# Neural-network predictions for known or invented materials

ML-r2SCAN meta-GGA gives MnNaNbRuSe6 in Pc, monoclinic a B_0 of 33.6 GPa.